Surrogate-model predictions

[ML-estimated r2SCAN+rVV10] ZrRu(111)/CoB(001) junction: work of interfacial separation = 4.47 J/m2
[ML-estimated r2SCAN+rVV10] Nb(110)/ZnGeAs2(110) junction (remark: this method failed a lab check: work of separation): work of interfacial separation = 2.74 J/m2
[ML-estimated r2SCAN+rVV10] CuAl2(110)/MnBi(10-10) junction: work of interfacial separation = 1.26 J/m2
[ML-estimated r2SCAN+rVV10] Fm-3m ErSb(100) on P-3m1 SrMg2Bi2(0001) (remark: this method failed a lab check: work of separation): work of interfacial separation = 0.85 J/m2
[ML-estimated r2SCAN+rVV10] Ca2AsI(10-14)/ScNiBi(100) junction: work of interfacial separation = 1.44 J/m2
[ML-estimated r2SCAN+rVV10] NbGa3(001)/BaNb4O6(001) junction: work of interfacial separation = 1.41 J/m2
[ML-estimated r2SCAN+rVV10] YH2(110)/CdF2(110) junction (remark: this method failed a lab check: work of separation): work of interfacial separation = 2.55 J/m2
[ML-estimated r2SCAN+rVV10] TiRe(100)/TiIr3(100) junction: work of interfacial separation = 5.68 J/m2
[ML-estimated r2SCAN+rVV10] Au(111)/β-W(100) junction: work of interfacial separation = 3.96 J/m2
[ML-estimated r2SCAN+rVV10] Fe3Al(100)/Hf3Al3C5(0001) junction: work of interfacial separation = 3.34 J/m2
[ML-estimated r2SCAN+rVV10] HgF2(111)/BaI2(001) junction: work of interfacial separation = 0.84 J/m2
[ML-estimated r2SCAN+rVV10] Mo(110) on MoB2(10−14) (rhombohedral MoB2 structure) (remark: this method has passed no lab check, and failed one on pairs that react): work of separation (WoS) = 4.39 J/m2
[ML-estimated r2SCAN+rVV10] CaP(10-10)/KNbO3(010) junction: work of interfacial separation = 1.25 J/m2
[ML-estimated r2SCAN+rVV10] Nb3B4(101)/Ga2Te5(100) junction (remark: this method failed a lab check: work of separation): work of interfacial separation = 2.09 J/m2
[ML-estimated r2SCAN+rVV10] ScNi2(111)/Cu2CdGeSe4(001) junction (remark: this method failed a lab check: work of separation): work of interfacial separation = 2.63 J/m2
[ML-estimated r2SCAN+rVV10] PdTe(0001)/monoclinic MoO2(10-1) junction: work of interfacial separation = 0.83 J/m2